Values estimated by a neural network for materials that may not exist (not calculations):

1. ZnPdTi2O6 (Cmmm, No. 65): ML-r²SCAN hole mass 1.98 m_e
2. a-Hf–Si–Ba–O (22 at.% Hf, 7.1 at.% Si, 6.4 at.% Ba and 64.5 at.% O): ML-r2SCAN+rVV10 (remark: a learned potential made the glass) density 7.09 g/cm³